Machine-learning estimates, not calculations

{"formula": "monoclinic ZrO2", "case": "sulfur atom occupying an oxygen site beside hafnium substituting for zirconium", "xc": "ML-estimated HSE06", "remark": "shallow levels aren't counted", "energy of the +6/+4 transition below the conduction band bottom [eV]": 4.21}
{"formula": "cubic BAs", "sg": "F-43m", "case": "nearest-neighbor pair of In replacing a B atom and Be substituting for B", "xc": "estimated HSE06", "binding energy (positive if they attract) (Be_B(-1) + In_B(0) + h⁺ → Be_B–In_B(0)) [eV]": 0.2}